These calculated values have been blurred a little, so none is exact

- SnO2 (P42/mnm), Pd migration by the interstitial mechanism, rutile, charge +2: approximate HSE06 kinetic barrier to long-range diffusion (along [0 0 1]) 1.22 eV
- TaN, W substituting Ta and migrating via a Ta vacancy, WC-type: approximate r2SCAN rate-limiting migration barrier (along [0 0 1]) 4.21 eV
- YOF, interstitial Ag, q = +1, rhombohedral: approximate r2SCAN long-range migration barrier (in all three dimensions) 3.12 eV
- zinc-blende ZnSe, interstitial Al atom carrying total charge +3: approximate r2SCAN (remark: In r2SCAN a form with the displaced host atom further from the guest, or the host further rearranged, lies up to 0.2 eV below the lowest compact form) diffusion barrier (in all three dimensions) 1.66 eV